Compound, Method, Remark, Electron barrier from the first layer into the second [eV]
CaSnO3/AgTa0.25Nb0.75O3 on Ba0.5Sr0.5TiO3(001), an ML model of a dielectric-dependent hybrid with spin–orbit coupling, this method failed a lab check, -1.11
KTaxNb1−xO3 (x = 0.25)/SrSnO3 interface grown on KTaO3(001), an ML model of a dielectric-dependent hybrid with spin–orbit coupling, this method failed a lab check, 0.87
Sr0.5Pb0.5SnO3/LaScO3 on KNbO3(001), an ML model of a dielectric-dependent hybrid with spin–orbit coupling, this method failed a lab check, 2.35
SrTiO3/LaAlxSc1−xO3 (x = 0.5) interface grown on La0.5Bi0.5Al0.25Sc0.75O3(001), an ML model of a dielectric-dependent hybrid with spin–orbit coupling, this method failed a lab check, 2.59
LaAlxSc1−xO3 (x = 0.75)/KxAg1−xNbO3 (x = 0.5) interface grown on SrTiO3(001), an ML model of a dielectric-dependent hybrid with spin–orbit coupling, this method failed a lab check, -3.05
β-(InxGa1−x)2O3 (x = 0.125)/β-Al1.25In0.25Ga0.5O3 interface grown on β-Al0.25Ga1.75O3(010), an ML model of a dielectric-dependent hybrid with spin–orbit coupling, this method failed a lab check, 1.00
BaHfxTi1−xO3 (x = 0.75)/Ba0.5Pb0.5Hf0.25Sn0.75O3 interface grown on Ba0.5Pb0.5SnO3(001), an ML model of a dielectric-dependent hybrid with spin–orbit coupling, this method failed a lab check, 0.04
β-Al2O3/β-(AlxGa1−x)2O3 (x = 0.125) interface grown on β-Al0.75Ga1.25O3(001), an ML model of a dielectric-dependent hybrid with spin–orbit coupling, this method failed a lab check, -1.68